Estimated by a model fitted to DFT

The (F(O)–La(Hf)) defect complex in ferroelectric orthorhombic hafnia was studied in ML-estimated DFT-HSE06 (remark: shallow levels aren't counted), where its (0/+1) defect level above the top of the valence band equals 0.56 eV.
The (Fe(Ga)–Mn(Ga)) defect complex in GaN (gallium(III) nitride) was studied in surrogate DFT-HSE06 (remark: shallow levels aren't counted), where its acceptor ionization energy (−1/0) equals 1.59 eV.
Within ML-predicted DFT-HSE06, the (Te(N)–Zr(Si)) defect complex in beta-silicon nitride (remark: shallow levels aren't counted) is found to have a (−3/−2) defect level above the top of the valence band of 5.64 eV.
Within ML-estimated DFT-HSE06, the (V(Si)–K(i)) defect complex in Si (silicon) (remark: shallow levels aren't counted) is found to have a (0/+1) defect level above the top of the valence band of 0.24 eV.